Compound; Space group; Functional; Average electron effective mass [mₑ]
C₂₄H₂₂Na₂O₁₂As₄; P1̄; ML-r2SCAN+rVV10; 4.3
AlTeBr; Pbca; ML-r²SCAN; 0.73
Ba2SnF8; Cm; ML-r²SCAN; 0.85
C₁₄H₁₆N₈O₄Sr; P1̄; ML-r2SCAN+rVV10; 9.8
ordered Rb₀.₂Cs₀.₈I; Immm; ML-r2SCAN+rVV10; 0.37
C₁₂H₈CdN₁₀S₂; Aea2; ML-r2SCAN+rVV10; 5.8
Ba3La2Sb4; C2221; ML-r2SCAN+rVV10; 0.53
SrCaIn₂GeP₄; Cmcm; ML-r²SCAN; 0.37